Estimated by a model fitted to DFT

formula	symmetry	system	method	result
CuAu-I ordered GaInAs2	P-4m2	(Ge_Ga–N_i) defect complex, ordered alloy	surrogate HSE06 hybrid DFT	complex binding energy (positive means attraction) for Fermi level at the valence band maximum -0.07 eV
rhombohedral perovskite AlLaO3	-	(Ta_La–Cl_i) defect complex	ML-predicted HSE06 hybrid DFT	complex binding energy (positive means attraction) for Ta_La^{+2} + Cl_i^{+2} -> (Ta_La-Cl_i)^{+4} 0 eV